In0.125Al0.375Ga0.5P/InGaP (18.75% In), (001) orientation, at the in-plane lattice constant of AlAs0.3125P0.6875 / ML-HSE06 + SOC (remark: this method failed a lab check) / VBO (In0.125Al0.375Ga0.5P relative to In0.1875Ga0.8125P) -0.21 eV
ZnCdSe (31.25% Zn)/HgMgSe (25% Hg), (001) orientation, at the in-plane lattice constant of InP / ML-HSE06 + SOC (remark: this method failed a lab check) / VBO (Zn0.3125Cd0.6875Se relative to Hg0.25Mg0.75Se) 0.34 eV
Si0.46875Ge0.53125/GaAs0.1875P0.8125 on Ge(001) / ML-HSE06 + SOC (remark: this method failed a lab check) / VBO (Si0.46875Ge0.53125 relative to GaAs0.1875P0.8125) 0.40 eV
InGaP (50% In)/AlAsP (93.75% P), (001) orientation, at the in-plane lattice constant of GaAs / ML-HSE06 + SOC (remark: this method failed a lab check) / VBO (In0.5Ga0.5P relative to AlAs0.0625P0.9375) 0.38 eV
GaAsSb (50% Sb)/In0.3125Al0.25Ga0.4375P, (001) orientation, at the in-plane lattice constant of Hg0.25Mg0.75Se / ML-HSE06 + SOC (remark: this method failed a lab check) / VBO (GaAs0.5Sb0.5 relative to In0.3125Al0.25Ga0.4375P) 0.69 eV
In0.4375Al0.5625As/In0.25Ga0.75As0.3125Sb0.6875 on GaSb(001) / ML-HSE06 + SOC (remark: this method failed a lab check) / VBO (In0.4375Al0.5625As relative to In0.25Ga0.75As0.3125Sb0.6875) -0.60 eV
CdSTe (12.5% Te)/In0.9375Al0.0625As0.3125P0.6875, (110) orientation, at the in-plane lattice constant of InP / ML-HSE06 + SOC (remark: this method failed a lab check) / VBO (CdS0.875Te0.125 relative to In0.9375Al0.0625As0.3125P0.6875) -0.65 eV
ZnMgSe (43.75% Zn)/MgSSe (56.25% Se), (001) orientation, at the in-plane lattice constant of InP / ML-HSE06 + SOC (remark: this method failed a lab check) / VBO (Zn0.4375Mg0.5625Se relative to MgS0.4375Se0.5625) 0.59 eV
InGaAs (87.5% In)/InGaSb (6.25% In), (110) orientation, at the in-plane lattice constant of InP / ML-HSE06 + SOC (remark: this method failed a lab check) / VBO (In0.875Ga0.125As relative to In0.0625Ga0.9375Sb) -0.76 eV
Hg0.5625Zn0.4375Se0.6875Te0.3125/InAlAs (25% In), (110) orientation, at the in-plane lattice constant of InP / ML-HSE06 + SOC (remark: this method failed a lab check) / VBO (Hg0.5625Zn0.4375Se0.6875Te0.3125 relative to In0.25Al0.75As) 0.24 eV
In0.75Ga0.25As0.375P0.625/InGaP (62.5% In), (001) orientation, at the in-plane lattice constant of InP / ML-HSE06 + SOC (remark: this method failed a lab check) / VBO (In0.75Ga0.25As0.375P0.625 relative to In0.625Ga0.375P) 0.06 eV
InAs/InGaSb (12.5% In), (110) orientation, at the in-plane lattice constant of InAs / ML-HSE06 + SOC (remark: this method failed a lab check) / VBO (InAs relative to In0.125Ga0.875Sb) -0.70 eV
Al0.125Ga0.875As0.5Sb0.5/AlSb, (110) orientation, at the in-plane lattice constant of InP / ML-HSE06 + SOC (remark: this method failed a lab check) / VBO (Al0.125Ga0.875As0.5Sb0.5 relative to AlSb) -0.13 eV
In0.8125Al0.1875As0.8125Sb0.1875/AlGaSb (37.5% Al), (001) orientation, at the in-plane lattice constant of In0.6875Ga0.3125As / ML-HSE06 + SOC (remark: this method failed a lab check) / VBO (In0.8125Al0.1875As0.8125Sb0.1875 relative to Al0.375Ga0.625Sb) -0.42 eV
SiGe (87.5% Ge)/AlAsP (43.75% P), (001) orientation, at the in-plane lattice constant of Si0.25Ge0.75 / ML-HSE06 + SOC (remark: this method failed a lab check) / VBO (Si0.125Ge0.875 relative to AlAs0.5625P0.4375) 1.30 eV
In0.75Al0.1875Ga0.0625P/InGaAs (50% In), (001) orientation, at the in-plane lattice constant of InP / ML-HSE06 + SOC (remark: this method failed a lab check) / VBO (In0.75Al0.1875Ga0.0625P relative to In0.5Ga0.5As) -0.46 eV
InGaAs (37.5% In)/InGaAs (75% In), (001) orientation, at the in-plane lattice constant of Al0.5625Ga0.4375P / ML-HSE06 + SOC (remark: this method failed a lab check) / VBO (In0.375Ga0.625As relative to In0.75Ga0.25As) -0.10 eV
Zn0.0625Mg0.9375S0.4375Te0.5625/AlAs0.4375Sb0.5625 on GaSb(110) / ML-HSE06 + SOC (remark: this method failed a lab check) / VBO (Zn0.0625Mg0.9375S0.4375Te0.5625 relative to AlAs0.4375Sb0.5625) -1.29 eV
ZnSe/GaAsP (62.5% P), (001) orientation, at the in-plane lattice constant of GaAs / ML-HSE06 + SOC (remark: this method failed a lab check) / VBO (ZnSe relative to GaAs0.375P0.625) -0.71 eV
CdTe/In0.875Al0.0625Ga0.0625Sb on CdTe(110) / ML-HSE06 + SOC (remark: this method failed a lab check) / VBO (CdTe relative to In0.875Al0.0625Ga0.0625Sb) -0.71 eV
MgS0.3125Te0.6875/In0.125Al0.875As0.125P0.875 on GaSb(001) / ML-HSE06 + SOC (remark: this method failed a lab check) / VBO (MgS0.3125Te0.6875 relative to In0.125Al0.875As0.125P0.875) -0.48 eV
GeSn (12.5% Sn)/In0.375Ga0.625As0.1875P0.8125, (001) orientation, at the in-plane lattice constant of Ge0.9Sn0.1 / ML-HSE06 + SOC (remark: this method failed a lab check) / VBO (Ge0.875Sn0.125 relative to In0.375Ga0.625As0.1875P0.8125) 0.86 eV
GaN/In0.25Al0.5625Ga0.1875N, (0001) orientation, at the in-plane lattice constant of AlN / ML-HSE06 + SOC (remark: this method failed a lab check) / VBO (GaN relative to In0.25Al0.5625Ga0.1875N) 0.05 eV
CdMgTe (87.5% Cd)/Hg0.625Cd0.375S0.125Te0.875, (110) orientation, at the in-plane lattice constant of CdTe / ML-HSE06 + SOC (remark: this method failed a lab check) / VBO (Cd0.875Mg0.125Te relative to Hg0.625Cd0.375S0.125Te0.875) -0.34 eV